Machine-learning estimates, not calculations

With estimated r2SCAN+rVV10, we obtain for Co(0001)/CaTiO₃(001) (orthorhombic perovskite structure) (remark: this method failed a lab check: a work of adhesion's change between two substrates) a work of separation (WoS) of 1.22 J/m2. With estimated r2SCAN+rVV10, we obtain for P63/mmc Hf3Al3C5(0001) on R-3 ScCl3(0001) (remark: this method failed a lab check: work of separation) a work of interfacial separation of 0.74 J/m2.